Surrogate-model predictions

Within ML-estimated r²SCAN+rVV10, AuBr(001) [P4_2/ncm] with a PdSe2(001) [Pbca] overlayer is found to have a work per unit area to separate the interface into two free surfaces of 0.31 J m⁻².
Rh(001) on a SnO2(100) substrate was studied in ML-estimated r²SCAN+rVV10 (remark: this method failed a lab check: a work of adhesion's change between two substrates), where its reversible work per unit area to separate the interface into two free surfaces equals 2.1 J m⁻².
Within ML-estimated r²SCAN+rVV10, C2/m TiO(20-1) on I41md TaP(101) is found to have a work per unit area to separate the interface into two free surfaces of 2.53 J m⁻².
Within ML-estimated r²SCAN+rVV10, AgInTe2(110) [I-42d] with a Mo(110) [Im-3m] overlayer (remark: this method failed a lab check: work of separation) is found to have a work per unit area to separate the interface into two free surfaces of 2.09 J m⁻².
Within ML-estimated r²SCAN+rVV10, NbRh3(100) [Pm-3m] with a PtSn(10-11) [P6_3/mmc] overlayer is found to have a work per unit area to separate the interface into two free surfaces of 3.58 J m⁻².
Within ML-estimated r²SCAN+rVV10, Pd(111) on a V2O5(001) substrate (remark: this method failed a lab check: a work of adhesion's change between two substrates) is found to have a reversible work per unit area to separate the interface into two free surfaces of 0.8 J m⁻².
Within ML-estimated r²SCAN+rVV10, Pm-3m Cu3Au(100) on I-42m Cu2HgGeS4(001) (remark: this method failed a lab check: work of separation) is found to have a work per unit area to separate the interface into two free surfaces of 1.47 J m⁻².
CsBr(110) [Pm-3m] with a ZnCr2O4(100) [Fd-3m] overlayer was studied in ML-estimated r²SCAN+rVV10, where its work per unit area to separate the interface into two free surfaces equals 0.57 J m⁻².
Within ML-estimated r²SCAN+rVV10, MoO2(101) [P4_2/mnm] with a TiAl3(101) [I4/mmm] overlayer is found to have a work per unit area to separate the interface into two free surfaces of 3.31 J m⁻².
Within ML-estimated r²SCAN+rVV10, NbAu2(11-20) [P6/mmm] with a SrGa4(112) [I4/mmm] overlayer is found to have a work per unit area to separate the interface into two free surfaces of 2.44 J m⁻².
Within ML-estimated r²SCAN+rVV10, Be(10-10) [P6_3/mmc] with a NiSi(111) [Pnma] overlayer is found to have a work per unit area to separate the interface into two free surfaces of 3.3 J m⁻².
Within ML-estimated r²SCAN+rVV10, Fd-3m Si(100) on I4/mmm K2MgH4(001) is found to have a work per unit area to separate the interface into two free surfaces of 1.18 J m⁻².